Estimated by a model fitted to DFT

cubic V<sub>3</sub>Si(110) on trigonal PtSe<sub>2</sub>(0001)
functional: ML-estimated r2SCAN+rVV10
work of interfacial separation: 3.08 J/m2

Cu<sub>2</sub>O(111) (cuprite type)–Ta(110) interface
functional: ML-estimated r2SCAN+rVV10
remark: this method failed a lab check: a work of adhesion's change between two substrates
work of separation (WoS): 3.61 J/m2